Approximate values: calculated results with some random noise added.

In this work, the upper bound on the 3D migration barrier for interstitial Pd (Pd_i) diffusion in zinc monoxide (ZnO) (q = +1, unpaired electrons: 1) at the approximate r2SCAN meta-GGA level is 0.35 eV.
For Nb migration by the vacancy mechanism in Ru (P63/mmc, hcp, on Ru's site, paired with a vacancy of Ru), the approximate r2SCAN meta-GGA highest transition state energy for dopant hopping is about 1.16 eV.
For a system consisting of I-42d AgAlTe2(110) on top of P42/mnm GeO2(100), the approximate r2SCAN+rVV10 with HSE06 band edges valence-band offset (film minus the substrate) is 3.29 eV.
The value we adopt for the approximate PBE0 E_bind (positive = bound) for Sn_Si^{0} + H_i^{+} ⇌ (Sn_Si-H_i)^{+} of a H interstitial complexed with substitutional Sn on the Si site in alpha-quartz silicon(IV) oxide (P3221, No. 154) is about 0.26 eV.
For the E_bind (positive = bound) for neutral defects for Ge on Ga's site next to Mg on Ga's site in β-Ga2O3 (C2/m), the approximate HSE06 hybrid DFT value is about 3.75 eV.
Approximate r2SCAN meta-GGA puts the energy required to form a vacancy for Si migration by the vacancy mechanism in Ag (Fm-3m, fcc, on Ag's site, paired with a vacancy of Ag) at 0.6 eV.
The table lists the approximate r2SCAN meta-GGA diffusional activation energy for diffusion of the Ti_Ag-V_Ag complex in metallic silver (Ag) as 1.20 eV.
